Properties predicted by machine learning for materials that may not exist (not calculations)

When the scheelite-type BaWO₄ (001)/Zn (0001) interface is calculated with ML-r2SCAN+rVV10 with HSE06 band edges, the Schottky barrier Φn is 2.00 eV.
We ran ML-r2SCAN+rVV10 on the (100) surface of GeS2 (Pa-3) and found that its surface formation energy is 0.15 J m⁻².
When CaCO₃ (R3̄c) is calculated with ML-GW (G₀W₀@r2SCAN), the estimated band gap Eg is 8.87 eV.
When F4̄3m GaN (100)/P4₂/mnm Bi₂MgO₆ (110), lattice match 2 is calculated with ML-r2SCAN+rVV10 (remark: this method failed a lab check), the ideal work of separation is 4.08 J m⁻².
We ran ML-r2SCAN on amorphous Fe66Al23Ca11 (remark: a learned potential made the glass) and found that its mass density is 5.29 g/cm^3.
We ran ML-r2SCAN+rVV10 on amorphous Nb57Na25P18 oxide (remark: a learned potential made the glass) and found that its mass density is 3.75 g/cm^3.
When the (001) surface of Ba8AlSn7As16 (Fmm2) is calculated with ML-r2SCAN, the surface formation energy is 0.51 J m⁻².
We ran ML-r2SCAN+rVV10 with HSE06 band edges on the rock salt-type KCl (001)/Pt (111) interface and found that its Schottky barrier Φn is 3.73 eV.